RbScBeFe2O6 [C2/c]
functional: ML-DFT-HSE06
estimated E_gap: 3.95 eV

AlGaPb2Se4 [I-4]
functional: ML-r2SCAN+rVV10
enthalpy of formation: -0.61 eV atom⁻¹

Tl-doped Ru at 650 K
functional: ML-DFT-r2SCAN
free energy of grain boundary segregation: -0.96 eV

interface of SiGe (93.75% Ge) with Al0.75Ga0.25As0.5625Sb0.4375, strained to GaAs (001)
functional: ML-HSE06 with spin–orbit coupling
remark: this method failed a lab check
Ev(Si0.0625Ge0.9375) - Ev(Al0.75Ga0.25As0.5625Sb0.4375): 0.36 eV

AlTlGe2ICl3 [P2_1]
functional: ML-r2SCAN+rVV10
electron effective mass: 0.48 m_e

interface of GaAsP (37.5% P) with InGaP (50% In), strained to Al0.1875Ga0.8125P (001)
functional: ML-HSE06 with spin–orbit coupling
remark: this method failed a lab check
Ec(In0.5Ga0.5P) - Ec(GaAs0.625P0.375): -0.16 eV

a-Al0.68Ti0.12B0.11Si0.09Ox
functional: ML-r2SCAN+rVV10
remark: a learned potential made the glass
Young's modulus (Y): 133 GPa

Cu2GaBS4 [I-4], Sb on S's site
functional: ML-r2SCAN with HSE06 band edges
remark: further charges may be stable
(0/-1) CTL above the VBM: 1.30 eV